Estimates from a network trained on simulations for real and hypothetical materials (not simulated directly)

When Ba on In's site in Ag2InScS4 (I-4) is calculated with ML-HSE06 (remark: further charges may be stable), the acceptor ionization energy (0/-1) is 0.42 eV.
When chlorine replacing sulfur (Cl_S) in K₂Mo₃S₁₃ (P31m, no. 157) is calculated with ML-r2SCAN+rVV10 with HSE06 band edges (remark: further charges may be stable), the acceptor ionization energy (0/-1) is 0.90 eV.